junction between GaAsP (81.25% P) and AlAsP (6.25% P) on a (110) GaAs substrate; ML-HSE06 + SOC (remark: this method failed a lab check); hole barrier from the first layer into the second 0.34 eV
Hg0.25Zn0.25Mg0.5Se/Al0.375Ga0.625As on GaAs(110); ML-HSE06 + SOC (remark: this method failed a lab check); hole barrier from the first layer into the second -0.73 eV
Zn0.1875Mg0.8125S/Al0.8125Ga0.1875As on GaAs(001); ML-HSE06 + SOC (remark: this method failed a lab check); hole barrier from the first layer into the second -2.04 eV
junction between In<sub>0.1875</sub>Ga<sub>0.8125</sub>As<sub>0.5625</sub>P<sub>0.4375</sub> and InGaSb (31.25% In) on a (001) GaSb substrate; ML-HSE06 + SOC (remark: this method failed a lab check); hole barrier from the first layer into the second -0.49 eV
junction between In<sub>0.3125</sub>Ga<sub>0.6875</sub>As<sub>0.875</sub>Sb<sub>0.125</sub> and AlGaAs (81.25% Al) on a (001) GaAs substrate; ML-HSE06 + SOC (remark: this method failed a lab check); hole barrier from the first layer into the second 0.82 eV
junction between InGaAs (37.5% In) and AlGaAs (56.25% Al) on a (001) GaAs substrate; ML-HSE06 + SOC (remark: this method failed a lab check); hole barrier from the first layer into the second 0.47 eV
junction between GeSn (12.5% Sn) and ZnSe on a (001) Zn<sub>0.75</sub>Cd<sub>0.25</sub>Se substrate; ML-HSE06 + SOC (remark: this method failed a lab check); hole barrier from the first layer into the second 1.58 eV
junction between AlPSb (25% Sb) and Al<sub>0.25</sub>Ga<sub>0.75</sub>As<sub>0.9375</sub>Sb<sub>0.0625</sub> on a (110) GaAs substrate; ML-HSE06 + SOC (remark: this method failed a lab check); hole barrier from the first layer into the second -0.34 eV
junction between In<sub>0.1875</sub>Al<sub>0.1875</sub>Ga<sub>0.625</sub>P and Al<sub>0.5</sub>Ga<sub>0.5</sub>As<sub>0.0625</sub>P<sub>0.9375</sub> on a (001) GaAs substrate; ML-HSE06 + SOC (remark: this method failed a lab check); hole barrier from the first layer into the second 0.09 eV
Cd0.75Mg0.25Te/Al0.3125Ga0.6875Sb on CdTe(001); ML-HSE06 + SOC (remark: this method failed a lab check); hole barrier from the first layer into the second -0.92 eV
junction between SiSn (3.125% Sn) and Si<sub>0.8125</sub>Ge<sub>0.0625</sub>Sn<sub>0.125</sub> on a (001) GaAs substrate; ML-HSE06 + SOC (remark: this method failed a lab check); hole barrier from the first layer into the second -0.13 eV
junction between InGaP (62.5% In) and AlGaSb (75% Al) on a (110) In<sub>0.9375</sub>Ga<sub>0.0625</sub>As substrate; ML-HSE06 + SOC (remark: this method failed a lab check); hole barrier from the first layer into the second -0.57 eV